# A fitted model's guesses for known or invented materials (not calculations)

Crystal  Symmetry  Case  Method  Remark  Result
Te4SiBi2  I4/mcm  (110) surface  ML-RPBE  -  H adsorption energy (RPBE) 0.40 eV
amorphous Si2La2O7 on GaN  -  -  ML-r2SCAN with hybrid band edges  a learned potential made the glass; this method failed a lab check  conduction band offset (barrier for electrons) 2.82 eV
Nd-Zn-Ca compound NdZnCa  P-62m, No. 189  -  ML-r²SCAN  -  plasma energy 2.39 eV
Pt4ZnSi3  Pm  (011) surface  an ML model of the study of adsorption in HSE06+D4 (starting from r2SCAN's structures)  -  hydrogen adsorption energy E_ads at the HSE06-D4 level -0.85 eV